Estimates from a network trained on simulations

| Compound | Space group | Case | Method | Result |
|---|---|---|---|---|
| In(101) on top of Sc₂O₃(110) | - | - | ML-r²SCAN+rVV10 with HSE06 band edges | ΦBn 1.93 eV |
| cubic ZrVNi₄ | F4̄3m | (110) surface | ML-RPBE | RPBE-calculated hydrogen adsorption energy ΔE_H* -0.73 eV |